Values estimated by a neural network for real and hypothetical materials.

an ML model of a dielectric-dependent hybrid + spin-orbit coupling run on β-Al₀.₅In₀.₂₅Ga₁.₂₅O₃/β-Al₁.₅In₀.₂₅Ga₀.₂₅O₃ heterostructure on β-Al₁.₂₅In₀.₂₅Ga₀.₅O₃(001) (remark: this method failed a lab check) finished: valence-band offset (β-Al₀.₅In₀.₂₅Ga₁.₂₅O₃ minus β-Al₁.₅In₀.₂₅Ga₀.₂₅O₃) = 0.4 eV
an ML model of a dielectric-dependent hybrid + spin-orbit coupling run on β-AlIn₀.₂₅Ga₀.₇₅O₃/β-AlIn₀.₅Ga₀.₅O₃ heterostructure on β-Ga₂O₃(001) (remark: this method failed a lab check) finished: valence-band offset (β-AlIn₀.₂₅Ga₀.₇₅O₃ minus β-AlIn₀.₅Ga₀.₅O₃) = -0.2 eV
an ML model of a dielectric-dependent hybrid + spin-orbit coupling run on β-AlIn0.5Ga0.5O3/β-Al0.25In0.5Ga1.25O3 on β-Ga2O3(010) (remark: this method failed a lab check) finished: valence-band offset (β-AlIn₀.₅Ga₀.₅O₃ minus β-Al₀.₂₅In₀.₅Ga₁.₂₅O₃) = -0.2 eV
an ML model of a dielectric-dependent hybrid + spin-orbit coupling run on La0.5Bi0.5Al0.75Sc0.25O3/PbTiO3 on SrTiO3(001) (remark: this method failed a lab check) finished: valence-band offset (La₀.₅Bi₀.₅Al₀.₇₅Sc₀.₂₅O₃ minus PbTiO₃) = -0.8 eV
an ML model of a dielectric-dependent hybrid + spin-orbit coupling run on NaNb₀.₇₅Sb₀.₂₅O₃/SrZr₀.₇₅Hf₀.₂₅O₃ heterostructure on SrZrO₃(001) (remark: this method failed a lab check) finished: valence-band offset (NaNb₀.₇₅Sb₀.₂₅O₃ minus SrZr₀.₇₅Hf₀.₂₅O₃) = 0.6 eV
an ML model of a dielectric-dependent hybrid + spin-orbit coupling run on Ca0.5Pb0.5TiO3/KNbO3 on KTaO3(001) (remark: this method failed a lab check) finished: valence-band offset (Ca₀.₅Pb₀.₅TiO₃ minus KNbO₃) = 1.1 eV
an ML model of a dielectric-dependent hybrid + spin-orbit coupling run on β-Al₀.₇₅In₀.₂₅GaO₃/β-Al₀.₂₅In₀.₅Ga₁.₂₅O₃ heterostructure on β-AlGaO₃(010) (remark: this method failed a lab check) finished: valence-band offset (β-Al₀.₇₅In₀.₂₅GaO₃ minus β-Al₀.₂₅In₀.₅Ga₁.₂₅O₃) = -0.1 eV
an ML model of a dielectric-dependent hybrid + spin-orbit coupling run on BaZr₀.₂₅Ti₀.₇₅O₃/SrZrO₃ heterostructure on Sr₀.₅Pb₀.₅SnO₃(001) (remark: this method failed a lab check) finished: valence-band offset (BaZr₀.₂₅Ti₀.₇₅O₃ minus SrZrO₃) = 0.6 eV